These calculated values have been blurred a little, so none is exact.

This section concerns vacancy-mediated tin diffusion on the cobalt sublattice in cobalt (P6$_3$/mmc, no. 194, hcp), whose ΔE$_m$ for 3D migration in approximate r²SCAN is 1.3 eV.
In approximate PBE0, the (4+/3+) defect level above the top of the valence band associated with the vacancy–carbon complex (Va$_{\mathrm{Al}}$–C$_{\mathrm{N}}$) in wurtzite aluminum nitride (P6$_3$mc, no. 186) (remark: C_N–v_Al(+4) can rearrange into a lower defect; C_N–v_Al(+4) may not be converged; C_N–v_Al(+3) can rearrange into a lower defect; C_N–v_Al(+3) may not be converged; C_N–v_Al can rearrange into a lower defect) is 1.19 eV.
According to approximate r²SCAN, the mean segregation energy ΔE$_{seg}$ per point defect for a Σ5(310) grain boundary in Mo with S in hole 1 equals -2.8 eV.
Approximate HSE06 puts the metastable (+/0) defect level below the bottom of the conduction band for the hydrogen–carbon complex (H$_{\mathrm{i}}$–C$_{\mathrm{B}}$) in hexagonal boron nitride at 5.5 eV.
